ZnGa2O4(111)/LaOF(100) interface
functional: ML-r2SCAN+rVV10 with HSE06 band edges
valence band offset ΔEv (positive if lower in LaOF): -0.02 eV

P63/mmc InGaO3(0001) on R-3c Al2O3(01-12)
functional: ML-r2SCAN+rVV10 with HSE06 band edges
valence band offset ΔEv (positive if lower in Al2O3): -0.15 eV

P42/mnm MgSb2O6(001) on Fm-3m Xe(111)
functional: ML-r2SCAN+rVV10 with HSE06 band edges
valence band offset ΔEv (positive if lower in Xe): 0.13 eV

ZnGeP2(110)/MgCl2(0001) interface, coincidence cell 2
functional: ML-r2SCAN+rVV10 with HSE06 band edges
valence band offset ΔEv (positive if lower in MgCl2): 3.31 eV

AgBr(110)/SiC2N4(110) interface
functional: ML-r2SCAN+rVV10 with HSE06 band edges
valence band offset ΔEv (positive if lower in SiC2N4): 1.11 eV

F-43m SiC(100) on P63/mmc CaIn2P2(10-10)
functional: ML-r2SCAN+rVV10 with HSE06 band edges
valence band offset ΔEv (positive if lower in CaIn2P2): -1.94 eV

SnO2(110)/Ba3P14(011) interface
functional: ML-r2SCAN+rVV10 with HSE06 band edges
valence band offset ΔEv (positive if lower in Ba3P14): -2.27 eV

trigonal SiO2(10-10)/CuAlS2(110) interface
functional: ML-r2SCAN+rVV10 with HSE06 band edges
valence band offset ΔEv (positive if lower in CuAlS2): -3.25 eV

PtF4(110)/Cu2O(110) interface
functional: ML-r2SCAN+rVV10 with HSE06 band edges
valence band offset ΔEv (positive if lower in Cu2O): -0.98 eV

NbRuSb(110)/AlF3(10-14) interface
functional: ML-r2SCAN+rVV10 with HSE06 band edges
valence band offset ΔEv (positive if lower in AlF3): 6.68 eV

hexagonal CdS(11-20)/Sr2Sn(001) interface
functional: ML-r2SCAN+rVV10 with HSE06 band edges
valence band offset ΔEv (positive if lower in Sr2Sn): -2.24 eV

R-3m LiRhO2(10-14) on P42/nmc ThO2(001)
functional: ML-r2SCAN+rVV10 with HSE06 band edges
valence band offset ΔEv (positive if lower in ThO2): 1.76 eV